Machine-learning estimates for real and hypothetical materials (not calculations)

Formula  Symmetry  Theory  Surface energy γ [J m⁻²]
Ti5CuZn2(103)  I4/mmm  ML-r²SCAN  2.01